Rough figures, taken from calculations and perturbed at random

approximate HSE06 run on monoclinic HfO2 [P21/c], Ti on Hf's site next to interstitial O finished: binding energy (positive if they attract) (Fermi level at mid-gap) = 0.41 eV